Surrogate-model predictions (not calculations)

formula	method	remark	result
GaSb–CdSe heterointerface, (001) orientation, at the in-plane lattice constant of AlAs	ML-HSE06 with spin–orbit coupling	this method failed a lab check	CBO (CdSe − GaSb) -0.76 eV
In0.625Al0.375As0.5625Sb0.4375/InAs0.75Sb0.25 on GaSb(001)	ML-HSE06 with spin–orbit coupling	this method failed a lab check	CBO (InAs0.75Sb0.25 − In0.625Al0.375As0.5625Sb0.4375) -0.63 eV